Predictions of a model fitted to DFT (not first-principles results).

Compound & Space group & System & Theory & Remark & Charge-state transition level (+/0) referenced to the VBM [eV] \\
\hline
Cu2SrGeS4 & P3221 & antimony replacing germanium & ML-r²SCAN with HSE06 band edges & further charges may be stable & 1.16 \\